Learned estimates of DFT results for known or invented materials (not first-principles results):

With ML-r2SCAN+rVV10, we obtain for a neutral vacancy on the O sublattice in NiO (nickel oxide) (#57) (oxygen chemical potential at its upper limit) a defect formation energy of 4.17 eV.
With ML-r²SCAN, we obtain for a neutral vacancy on the Se sublattice in PtSe2 (platinum diselenide) (#164) (selenium chemical potential at its upper limit) a defect formation energy of 2.04 eV.
Calculations on a neutral vacancy on the Sc sublattice in LaScO3 (lanthanum scandate) (#167) (scandium chemical potential at its upper limit) with ML-r²SCAN yield a defect formation energy of 13.96 eV.
Calculations on a neutral vacancy on the Ag sublattice in BeAg2SiTeSe3 (#1) (silver chemical potential at its upper limit) with ML-r²SCAN yield a defect formation energy of 0.53 eV.
With ML-r2SCAN+rVV10, we obtain for a neutral N vacancy in La2CoN3 (Immm) (N-rich) a defect formation energy of 0.33 eV.
With ML-r²SCAN, we obtain for a neutral vacancy on the Dy sublattice in apatite-type Dy5Si3O12N (dysprosium chemical potential at its upper limit) a defect formation energy of 11.21 eV.
Calculations on a neutral Fe vacancy in Fe3Pt8 (C2/m) (Fe-rich) with ML-r²SCAN yield a defect formation energy of 1.60 eV.
Calculations on a neutral vacancy on the Se sublattice in Cd2YAsSe2 (#164) (selenium chemical potential at its upper limit) with ML-r2SCAN+rVV10 yield a defect formation energy of 3.49 eV.
Calculations on a neutral vacancy on the Ge sublattice in MnAl2Ga2Ge2Rh3 (#160) (germanium chemical potential at its upper limit) with ML-r²SCAN yield a defect formation energy of 0.89 eV.
With ML-r2SCAN+rVV10, we obtain for a neutral vacancy on the La sublattice in La2LiSbS5 (#62) (lanthanum chemical potential at its upper limit) a defect formation energy of 8.22 eV.
Calculations on a neutral vacancy on the Mg sublattice in MgZrB2O6 (#148) (magnesium chemical potential at its upper limit) with ML-r²SCAN yield a defect formation energy of 10.93 eV.
With ML-r²SCAN, we obtain for a neutral vacancy on the N sublattice in Hf2CsN3 (#139) (nitrogen chemical potential at its upper limit) a defect formation energy of 3.95 eV.
Calculations on a neutral Rh vacancy in AlCoGeRh (P-1) (Rh-rich) with ML-r²SCAN yield a defect formation energy of 1.62 eV.
Calculations on a neutral vacancy on the Se sublattice in SeTi3P2 (#107) (selenium chemical potential at its upper limit) with ML-r²SCAN yield a defect formation energy of 3.55 eV.
Calculations on a neutral vacancy on the N sublattice in Mo8Na3N12 (#12) (nitrogen chemical potential at its upper limit) with ML-r²SCAN yield a defect formation energy of 1.25 eV.
With ML-r²SCAN, we obtain for a neutral vacancy on the Ti sublattice in TiCu4O4 (#121) (titanium chemical potential at its upper limit) a defect formation energy of 7.98 eV.